Properties predicted by machine learning (not calculations).

Q: What does ML-r2SCAN give for the (031) orthorhombic Ti$_{3}$BO surface (Pmn2$_{1}$)?
A: The surface formation energy is 2.43 J m-2.

Q: What does ML-r²SCAN+rVV10 give for Cu$_{2}$O(111) covered by Li$_{2}$O(111) (remark: this method failed a lab check)?
A: The work of interfacial separation is 0.96 J m-2.

Q: What does an ML model of the study of adsorption in HSE06+D4 (starting from r²SCAN's structures) give for the (100) monoclinic Al$_{6}$Ge surface (P2$_{1}$/m)?
A: The ΔE$_{ads}$(HCOO) at the HSE06-D4 level is -2.25 eV.

Task: estimate the ML-r²SCAN+rVV10 result for 1L-α-In$_{2}$Se$_{3}$ (octahedral In down) contacted by Pd(111).
Answer: work per unit area to rigidly separate the interface 1.64 J m-2

Q: What does ML-r²SCAN+U give for trigonal La$_{2}$Ti$_{9}$Co$_{2}$As$_{6}$O$_{30}$ (P3m1)?
A: The shear modulus of elasticity is 39.7 GPa.

Task: estimate the ML-r²SCAN+D3 result for amorphous Ge$_{10}$S$_{90}$ (remark: a learned potential made the glass).
Answer: form. energy -0.05 eV per atom

Q: What does ML-r²SCAN+rVV10 give for NdB$_{6}$(111) covered by Re(10-10) (remark: this method failed a lab check)?
A: The work of interfacial separation is 3.27 J m-2.

Q: What does ML-r2SCAN give for monoclinic Y$_{3}$Pd$_{2}$Al$_{4}$ (C2/m)?
A: The plasma energy ħω_p is 3.13 eV.

Q: What does ML-r2SCAN give for the (001) orthorhombic ScIn$_{2}$GaTe$_{2}$O$_{12}$ surface (Pnma) (from the bulk band edges)?
A: The ionization potential (IP) is 7.63 eV.

Task: estimate the ML-r²SCAN+rVV10 result for PbSe(110) covered by cubic CdS(110) (remark: this method failed a lab check).
Answer: work of interfacial separation 0.72 J m-2

Q: What does ML-r²SCAN with hybrid band edges give for Be$_{0.8}$Ge$_{0.2}$O$_{1.2}$/4H-SiC (remark: a learned potential made the glass; this method failed a lab check)?
A: The conduction-edge offset (Be$_{0.8}$Ge$_{0.2}$O$_{1.2}$ minus 4H-SiC) is 1.11 eV.

Task: estimate the ML-r²SCAN+rVV10 with HSE06 band edges result for R-3m NaYS2(10-14) on P42/mnm TiO2(100).
Answer: valence-band edge of NaYS$_{2}$ above that of TiO$_{2}$ 1.86 eV

Q: What does ML-r²SCAN+rVV10 give for Im-3m Mo(100) on R3m GeTe(11-20), fit 2 (remark: this method failed a lab check)?
A: The work of interfacial separation is 3.20 J m-2.

Q: What does ML-r²SCAN+rVV10 give for the (100) surface of Mg8Rh2Ag (Cmmm)?
A: The surface formation energy is 1.10 J m-2.

Q: What does ML-r²SCAN+rVV10 give for monolayer PdS2 on Bi(01-12)?
A: The work per unit area to rigidly separate the interface is 0.37 J m-2.

Task: estimate the ML-r²SCAN+rVV10 result for amorphous 65WO$_{3}$-35HfO$_{2}$ (mol%) (remark: a learned potential made the glass).
Answer: E 50.0 GPa